Properties predicted by machine learning for possibly hypothetical materials

| Compound | Method | Remark | ΔEc (AlAs relative to In₀.₁₈₇₅Al₀.₁₂₅Ga₀.₆₈₇₅As) [eV] |
|---|---|---|---|
| interface of In₀.₁₈₇₅Al₀.₁₂₅Ga₀.₆₈₇₅As with AlAs, pseudomorphic on GaAs(110) | ML-HSE06 + spin-orbit coupling | this method failed a lab check | 0.11 |